Machine-learning estimates for known or invented materials (not simulated directly):

Within ML-r²SCAN on a learned potential's paths, Feᵢ migration in Fe₂MnRh (I4mm, tetragonal) (path: the easiest) is found to have a migration barrier E_m of 0.4 eV.
O migration by the vacancy mechanism in Ce3TlO (Pm-3m) (path: the easiest) was studied in ML-r²SCAN on a learned potential's paths, where its migration barrier E_m equals 2.4 eV.
Agᵢ migration in Ag₂FeGeS₄ (I4̄2m, tetragonal) (ion charge: 1, path: the easiest) was studied in ML-r²SCAN on a learned potential's paths, where its migration barrier E_m equals 0.1 eV.
Within ML-r²SCAN on a learned potential's paths, vacancy-mediated niobium self-diffusion in Nb₂C (Pbcn, orthorhombic) (path: the easiest) is found to have a migration barrier E_m of 2.2 eV.